Q: What does ML-r2SCAN+rVV10 give for BaSrAg2As2 in P-3m1?
A: The predicted band gap is 0.25 eV.

Task: estimate the ML-r2SCAN meta-GGA result for ScNpRh2Ga2 in P-3m1.
Answer: predicted band gap 0.00 eV

Q: What does ML-r2SCAN meta-GGA give for Nb2VGa2WC2 in P3m1?
A: The predicted band gap is 0.00 eV.

Q: What does ML-r2SCAN+U give for Cu2MgMn4(AuO4)6 in C2?
A: The predicted band gap is 0.52 eV.

Task: estimate the ML-r2SCAN meta-GGA result for Hf2Mn6NbNi2F in P-3m1.
Answer: predicted band gap 0.00 eV

Q: What does ML-r2SCAN+rVV10 give for RbKVSe2S in C2/m?
A: The predicted band gap is 0.80 eV.

Task: estimate the ML-r2SCAN meta-GGA result for Zn8Al3 in P21/m.
Answer: predicted band gap 0.00 eV

Task: estimate the ML-r2SCAN meta-GGA result for Ba4MgZn3 in P4/mmm.
Answer: predicted band gap 0.00 eV

Task: estimate the ML-r2SCANh result for Zn16P15Ge2As15Sn16 in R3m.
Answer: predicted band gap 0.48 eV

Q: What does ML-r2SCAN+rVV10 give for Cu2ZnSiTe2Se2 in C2?
A: The predicted band gap is 0.77 eV.

Q: What does ML-r2SCAN+rVV10 give for magnesium tantalate in Pbcn?
A: The predicted band gap is 4.53 eV.

Q: What does ML-r2SCAN+rVV10 give for Sr2ZnUO6 in Pmm2?
A: The predicted band gap is 1.86 eV.